Surrogate-model predictions

| compound | functional | remark | work of separation [J/m²] |
|---|---|---|---|
| La(001) on Ta-ended TaN(0001) (ε-TaN structure) | ML-r2SCAN+rVV10 | this method has passed no lab check, and failed one on pairs that react | 3.57 |
| MnAs(10-10) [P6_3/mmc] deposited on TaB2(10-11) [P6/mmm] | ML-r2SCAN+rVV10 | - | 1.61 |
| NbB(010) [Cmcm] deposited on TiAl(101) [P4/mmm] | ML-r2SCAN+rVV10 | - | 4.02 |
| Au(100) [Fm-3m] deposited on TiB2(10-12) [P6/mmm] | ML-r2SCAN+rVV10 | - | 3.28 |
| InBi(001) [P4/nmm] deposited on Re(10-10) [P6_3/mmc] | ML-r2SCAN+rVV10 | - | 2.19 |
| MgF2(100) [P4_2/mnm] deposited on LuPO4(110) [I4_1/amd] | ML-r2SCAN+rVV10 | - | 1.64 |
| P-3m1 La2O2S(01-11) on P-3m1 AgScSe2(10-14) | ML-r2SCAN+rVV10 | - | 1 |
| V3S(100) [I-42m] deposited on ZnWO4(010) [P2/c] | ML-r2SCAN+rVV10 | this method failed a lab check: work of separation | 2.04 |
| Ni3Ge(110) [Pm-3m] deposited on InGaP2(112) [P-4m2] [zincblende (110)] | ML-r2SCAN+rVV10 | this method failed a lab check: work of separation | 3.01 |
| HoTl(100) [Pm-3m] deposited on ZnP2(001) [P4_32_12] | ML-r2SCAN+rVV10 | this method failed a lab check: work of separation | 2.18 |
| YNi2(110) [Fd-3m] deposited on NaO(10-10) [P-62m] | ML-r2SCAN+rVV10 | this method failed a lab check: work of separation | 2.91 |
| HfH2(112) [I4/mmm] deposited on WSe2(0001) [P6_3/mmc] | ML-r2SCAN+rVV10 | this method failed a lab check: work of separation | 0.96 |
| Cmcm ZrSi2(001) on Pna21 CdP2(100) | ML-r2SCAN+rVV10 | this method failed a lab check: work of separation | 1.04 |
| VB(010) [Cmcm] deposited on AlSb(110) [F-43m] | ML-r2SCAN+rVV10 | this method failed a lab check: work of separation | 2.87 |
| VRh3(110) [Pm-3m] deposited on Sb2Te3(0001) [R-3m] | ML-r2SCAN+rVV10 | this method failed a lab check: work of separation | 2.18 |
| GaP(110) [F-43m] deposited on RbCl(110) [Fm-3m] | ML-r2SCAN+rVV10 | - | 0.29 |
| Ti2GaC(0001) [P6_3/mmc] deposited on Mo3Ge(100) [Pm-3n] | ML-r2SCAN+rVV10 | - | 4.3 |
| LaRh2(110) [Fd-3m] deposited on ThNi2(10-11) [P6/mmm] | ML-r2SCAN+rVV10 | - | 3.4 |
| P6/mmm TiB2(10-11) on Fm-3m Pt(100) | ML-r2SCAN+rVV10 | - | 5.04 |
| Fd-3m C(100) on I-42d ZnGeAs2(100) | ML-r2SCAN+rVV10 | - | 2.89 |
| Ba(110) on top of V-ended A15-structured V3Si(001) | ML-r2SCAN+rVV10 | this method has passed no lab check, and failed one on pairs that react | 1.81 |
| SmRh(100) [Pm-3m] deposited on Al(100) [Fm-3m] | ML-r2SCAN+rVV10 | - | 4.23 |
| LaTaO4(001) [P2_1/c] deposited on YScO3(100) [Pnma] | ML-r2SCAN+rVV10 | - | 1.7 |
| AgAuF4(100) [I4/mcm] deposited on AgCl(100) [Fm-3m] | ML-r2SCAN+rVV10 | - | 0.58 |
| CaMg2As2(10-11) [P-3m1] deposited on BaAgP(0001) [P6_3/mmc] | ML-r2SCAN+rVV10 | - | 0.72 |
| HoHg(110) [Pm-3m] deposited on Ti3Al(0001) [P6_3/mmc] | ML-r2SCAN+rVV10 | - | 2.76 |
| MnPt(110) [P4/mmm] deposited on Sr2Sn(001) [Pnma] | ML-r2SCAN+rVV10 | this method failed a lab check: work of separation | 1.93 |
| Al3Sc(111) on top of anti-CdI2-structured Nb2C(01−12) | ML-r2SCAN+rVV10 | this method has passed no lab check, and failed one on pairs that react | 2.95 |
| I41/amd Sn(110) on Pm-3n V3Si(100) | ML-r2SCAN+rVV10 | - | 2.88 |
| P63/m Si3N4(11-20) on P42/mnm MnO2(100) | ML-r2SCAN+rVV10 | - | 2.47 |
| NdHg(111) [Pm-3m] deposited on MoP(0001) [P-6m2] | ML-r2SCAN+rVV10 | - | 3.35 |
| Pnma GeSe(100) on Imm2 SrSi6N8(110) | ML-r2SCAN+rVV10 | - | 0.95 |